Rough figures, taken from calculations and perturbed at random.

The entry for the Al dopant occupying Si site 1 in layer 5 of an amorphous Ti0.33(Si,Ge)0.67 contact to Si0.5Ge0.5 (1 Ge and 3 Si nearest neighbors, sample 4) records the approximate r²SCAN (VASP, unrelaxed, k points: 4) shift of the electron barrier as 1.02 eV.
The approximate r²SCAN (VASP, relaxed, k points: 3, spin orbit: False) functional places the shift of the electron barrier for wide sample 6 of the Si0.5Ge0.5/amorphous Ti0.50(Si,Ge)0.50 interface with Sb in place of Si at site 1 of layer 4 (surrounded by 1 Ge and 3 Si) at -0.4 eV.
The entry for the As-on-Si defect in atomic layer 4 (site 1, next to 4 Si atoms) of the Si/amorphous Co0.50Si0.50 junction, sample 1 records the approximate HSE06 (VASP, unrelaxed, k points: 2) shift of the electron barrier as -0.6 eV.
In approximate HSE06 + SOC, the shift of the electron barrier associated with wide model 1 of the a-Ti0.50Si0.50/Si interface with B_Si in plane 3 (site 1, 4 Si in the first shell) is about 0.2 eV.
